Estimated by a model fitted to DFT

compound  space group  case  functional  result
sinoite (Si2N2O)  -  (H_i–Li_i) defect complex  ML-HSE06 hybrid DFT  binding energy E_b (energy cost of separating the pair) for (H_i-Li_i)⁰ from H_i⁻¹ + Li_i⁺¹ 1.7 eV
GaN  -  (P_N–Sn_Ga) defect complex  ML-predicted HSE06 hybrid DFT  binding energy E_b (energy cost of separating the pair) for (P_N-Sn_Ga)⁺¹ from P_N⁰ + Sn_Ga⁺¹ -0.06 eV
cubic BAs  No. 216  (Li_B–Ni_i) defect complex  surrogate HSE06 hybrid DFT  binding energy E_b (energy cost of separating the pair) for neutral defects 0.79 eV
theta-Al2O3  -  (C_O–Ti_Al) defect complex  ML-HSE06 hybrid DFT  binding energy E_b (energy cost of separating the pair) for (C_O-Ti_Al)⁺³ from C_O⁺² + Ti_Al⁺¹ -0.79 eV
HfZrO4  No. 7  (Ta_Zr–Hf_i) defect complex, ordered alloy  ML-HSE06 hybrid DFT  binding energy E_b (energy cost of separating the pair) for neutral defects 1.03 eV
CuAu-I ordered InGaAs2  P-4m2  K on In's site next to S on As's site, an ordered alloy  ML-predicted HSE06 hybrid DFT  binding energy E_b (energy cost of separating the pair) for neutral defects 1.37 eV
wurtzite BeO  No. 186  (Cu_Be–Mg_Be) defect complex  ML-predicted HSE06 hybrid DFT  binding energy E_b (energy cost of separating the pair) for (Cu_Be-Mg_Be)⁺¹ from Cu_Be⁺¹ + Mg_Be⁰ 0.25 eV
CaF2  No. 225  (In_Ca–Zn_Ca) defect complex  estimated HSE06 hybrid DFT  binding energy E_b (energy cost of separating the pair) for (In_Ca-Zn_Ca)⁻³ from In_Ca⁻¹ + Zn_Ca⁻² -0.16 eV
Cu2O  No. 224  (C_O–Ni_i) defect complex  ML-estimated HSE06 hybrid DFT  binding energy E_b (energy cost of separating the pair) for (C_O-Ni_i)⁰ from C_O⁰ + Ni_i⁰ 1.54 eV
monoclinic HfO2  No. 14  (Lu_Hf–V_Hf) defect complex  surrogate HSE06 hybrid DFT  binding energy E_b (energy cost of separating the pair) for (Lu_Hf-V_Hf)⁻¹ from Lu_Hf⁻¹ + V_Hf⁰ 0.25 eV
c-In2O3  -  La substituting for In neighboring an interstitial vanadium atom  estimated HSE06 hybrid DFT  binding energy E_b (energy cost of separating the pair) for (La_In-vanadium_i)⁺¹ from La_In⁰ + vanadium_i⁺¹ 0.21 eV
ZnO  -  (Li_Zn–Cr_i) defect complex  estimated HSE06 hybrid DFT  binding energy E_b (energy cost of separating the pair) for (Li_Zn-Cr_i)⁰ from Li_Zn⁻¹ + Cr_i⁺¹ 1.08 eV
hexagonal La2O3  P-3m1  As on O's site next to O on La's site  surrogate HSE06 hybrid DFT  binding energy E_b (energy cost of separating the pair) for Fermi level at the conduction band minimum 0.85 eV
4H-SiC  P63mc  Mg on C's site next to Pd on Si's site  estimated HSE06 hybrid DFT  binding energy E_b (energy cost of separating the pair) for (Mg_C-Pd_Si)⁺¹ from Mg_C⁺¹ + Pd_Si⁰ 2.32 eV
wurtzite AlN  P63mc  In on Al's site next to interstitial H  ML-estimated HSE06 hybrid DFT  binding energy E_b (energy cost of separating the pair) for Fermi level at the valence band maximum 0.16 eV
beta-Ga2O3  C2/m  La on Ga's site next to interstitial Fe  ML-predicted HSE06 hybrid DFT  binding energy E_b (energy cost of separating the pair) for (La_Ga-Fe_i)⁺¹ from La_Ga⁰ + Fe_i⁺¹ 0.04 eV